Estimates, from a fitted model

Columns: ML-estimated direct gap [eV]; ML-estimated volume per atom [Å³]; ML-estimated band gap [eV]
Si0.0491Sn0.9333Te | 0.18 31.5 0.27
monoclinic CoGe3P3 (#4) | 1.06 16.82 0.91
Pbam Li2MgF4 | 11.64 9.93 11.71
W0.9Mo0.1V2O8 | 2.07 13.39 2.22
AsBr7Cd5 | 3.08 29.4 2.61
CuIn3Se6Tl2 | 1.51 27.6 1.34
Al2CoSe4 | 1.75 23.0 2.06
Rb2.7Dy2Cu1.3Se5 | 1.96 28.1 1.83
Co2O8Ti3 | 2.55 10.76 2.05
GdS3Sm | 1.93 22.7 2.05
BiCuO8Sb2 | 2.28 12.10 2.11
tetragonal S3Sr (#113) | 2.56 22.5 2.50
As3CsHgS9 | 2.44 26.2 2.31
BiHg6Te10 | 0.56 32.4 0.53
Mg0.51Hg0.49Te | 1.14 33.0 1.18
Ca2Pd3O9 | 2.32 12.63 1.45
In1.57Fe0.43Se3 | 1.30 27.1 1.33
BiNbO6Sr2 | 3.34 14.75 2.88
Sn0.97In0.03S | 1.27 24.7 1.09
CaCu2O4Zn | 2.34 11.45 1.34
Ca2O9RuV2 | 2.05 12.93 1.63
Os0.9Ir0.1O2 | 0.34 10.79 0.76
BeIn2S4 | 2.86 21.0 2.77
AlB2WN5 | 3.27 10.57 3.07